Estimates for ideal, clean interfaces

Pb(001) on top of TiSi2(010) (C49 structure) / ML-r2SCAN+rVV10 (remark: this method has passed no lab check, and failed one on pairs that react) / ideal work of separation 1.3 J/m^2